Estimates, from a fitted model

Table. ML-estimated band gap [electron volts].
Dy1 H3: 2.55
Al2 Mg2 S5 (P-3m1, trigonal): 4.24
Cs$_{1.96}$K$_{0.04}$S: 3.25
Be$_{0.64}$Zn$_{0.36}$O: 6.07
H2 Hg1 S3 Zn1: 2.70
Na$_{2.7}$Li$_{0.3}$SeH: 3.52
Ga7 S1 Te9: 1.24
O6 Rb1 Sb3 Tl2: 2.58
Cs$_{2}$Pb$_{0.9}$Sn$_{0.1}$Cl$_{6}$: 3.18
Sn$_{2}$SbS$_{1.82}$Se$_{0.18}$I$_{3}$: 1.59
AlSb$_{0.03}$As$_{0.97}$: 2.07
Ga5 P3 Se3: 2.02
Ba2Sb1.05As0.95S5: 1.94
AsS0.5Te0.5: 1.05
Zr2Se5: 1.04
Rb2ZnSi3Te8: 1.67
Fe$_{0.3}$Zn$_{0.7}$O: 2.58
Sr0.05Ba0.95Al2B2O7: 6.12
Cu$_{2.05}$Mn$_{0.98}$Sn$_{0.99}$Te$_{0.04}$Se$_{3.96}$: 1.23
K$_{4}$Ge$_{0.8}$P$_{0.2}$Se$_{4}$: 2.26
SrCaO2: 6.12
In7 Ir1 O8 Si1: 1.64
CsCa$_{1.2}$Sr$_{0.8}$Nb$_{3}$O$_{10}$: 3.49
Cu$_{0.33}$Ag$_{0.67}$InTe$_{2}$: 0.92